These notes report only estimates from a machine-learned model of what the named methods would give, not calculations or measurements. Some random noise has been added.

The estimated DFT (r2SCAN) solute segregation energy (energy with the dopant at its preferred interface site less that with it in the semiconductor) for substitutional indium in the interfacial region of ZrAs/Si(111) (remark: an idealized interface) is -0.81 eV.
At the estimated DFT (r2SCAN) level, the interface segregation energy for substitutional selenium at the boundary between Ge(001) and a film of NbPd3 (remark: an idealized interface) is -1.4 eV.
Based on estimated r2SCAN+rVV10, the relaxed adhesion energy (work per area to split the interface, minimized over which surface keeps the impurity) for the Pb(001)/Ta-terminated TaB2(0001) interface after the addition of manganese at a dose of 5.1e14 cm^-2 (remark: this method has passed no lab check, and failed one on pairs that react) is estimated at 2.9 J/m².
In estimated DFT (r2SCAN), the work of separation (relaxed separated slabs minus the joined interface, per unit area, with the impurity on its preferred side) associated with CuPd(110) on tetragonal zirconia-type HfO2(101) with a sheet density of 1.3e15 magnesium atoms per cm² trapped beneath the film (remark: not checked against measurements) is about 0.8 J/m².
Our estimated DFT (r2SCAN) estimate of the relaxed separation energy per unit area for In(101) on TaN-terminated Ta2N(-12-11) with an amount of oxygen equivalent to 0.36 ML trapped beneath the film (remark: not checked against measurements) is 1.4 J/m².
If estimated DFT (r2SCAN) is used for the Sr(111)/Ta-terminated Ta2N(10-11) junction incorporating a sheet density of 6.6e14 fluorine atoms per cm² (remark: not checked against measurements), the resulting interfacial work of separation is about 1.35 J/m².
Estimated DFT (r2SCAN) predicts the relaxed separation energy per unit area for CuZn(110) deposited over 6.1 atoms/nm² of chlorine on N-terminated tungsten carbide-type TaN(0001) (remark: not checked against measurements) to be 0.46 J/m².
Note that the estimated hybrid DFT (HSE06) E_bind (neutral defects, energy released on pairing) for the complex formed by an oxygen dopant on a nitrogen site and a strontium dopant on a gallium site in wurtzite gallium mononitride is about 3.8 eV.
The estimated r2SCAN+rVV10 work of separation (relaxed separated slabs minus the joined interface, per unit area, with the impurity on its preferred side) for the Sc(0001)/W2C(111) interface with hydrogen at a coverage of 0.36 ML (remark: this method has passed no lab check, and failed one on pairs that react) is about 3.72 J/m².
The dopant segregation energy for the Sn_Si substitutional defect at the buried interface of ScAl3-covered Si(110) (remark: an idealized interface), according to estimated DFT (r2SCAN), is -0.4 eV.
The estimated hybrid DFT (HSE06) data give the complex binding energy (neutral defects, positive = bound) for Mo on Si's site next to Ru on Si's site in diamond cubic Si (Fd-3m) as 1.1 eV.
The estimated hybrid DFT (HSE06) result for the trap binding energy (last interstitial only, all species neutral, positive if trapped) of a vacant site bordered by four S in substitutional positions in Ge with one fluorine atom in an interstitial position attached is about 1.4 eV.
According to estimated hybrid DFT (HSE06), the pair binding energy for neutral pair from neutral constituents (energy cost of separating the pair) for a cobalt-on-boron substitution complexed with a carbon-on-arsenic substitution in cubic boron monoarsenide (F-43m, #216) equals 1.7 eV.
Based on estimated hybrid DFT (HSE06), the E_bind for neutral pair from neutral constituents (positive if bound) for the oxygen–iron complex (O_i–Fe_i) in cubic BAs (F-43m, #216) is estimated at 0.9 eV.
